Estimates from a network trained on simulations

Si$_{0.6}$Ho$_{0.4}$O$_{1.8}$ on GaN
functional: ML-r2SCAN with hybrid band edges
remark: a learned potential made the glass; this method failed a lab check; 4f levels left out
ΔE$_c$ (Si$_{0.6}$Ho$_{0.4}$O$_{1.8}$ minus GaN): 3.05 eV

Gd2MgSiO6 (space group P21/c)
functional: ML-r2SCAN
electron effective mass m*: 11.4 m_0